| Compound | Symmetry | System | Theory | Result |
|---|---|---|---|---|
| triclinic C15H19CoO | P-1, no. 2 | - | ML-r2SCAN+rVV10 | density of states effective mass for electrons 11.3 m0 |
| monoclinic C2H5IO6PbS | P2_1/c, no. 14 | - | ML-r2SCAN + SOC | spin-splitting parameter α of the valence band 0.0000 eV Å |
| monoclinic Co4CuIn | C2/m, no. 12 | - | ML-r²SCAN | Im ε_inter at ħω = 0.75 eV 43.2 |
| trigonal Al3O14Si2Sr3Ta | P321, no. 150 | temperature: 300 K | ML-r²SCAN | c-axis lattice thermal conductivity 3.7 W/(m K) |
| tetragonal Al3Mg | I4/mmm, no. 139 | - | ML-r²SCAN | imaginary part of the dielectric function at 633 nm 34.5 |
| In0.1875Al0.125Ga0.6875As0.8125P0.1875/In0.375Ga0.625As0.875Sb0.125 heterojunction grown on InP(001) | - | - | ML-HSE06 + SOC | predicted bandgap of In0.1875Al0.125Ga0.6875As0.8125P0.1875 0.93 eV |
| CaMnAg12Br16 | Pmm2 | - | ML-r2SCAN+U | energy offset of the next same-spin conduction band 0.89 eV |
| monoclinic InSe6Zr2 | Pm, no. 6 | - | ML-r2SCAN+rVV10 | net spin moment 0.000 μB per atom |